According to ML-r2SCAN+rVV10 with HSE06 band edges, indium on the sulfur site in InSeS (P21/c) (remark: further charges may be stable) has a (0/1-) charge transition level below the CBM of 0.5 eV.

At the ML-r²SCAN level, SrSnSi2O6 (Cmcm) shows a birefringence magnitude of 0.07.

At the ML-r²SCAN level, Y2Mg5In4CuPt8 (P-3m1) shows a color coordinate L* of 81.

According to ML-r²SCAN, Gd2Al3Rh3O12 (Ia-3d) (T = 300 K) has a lattice thermal conductivity at a grain size of 100 nm of 4 W/(m K).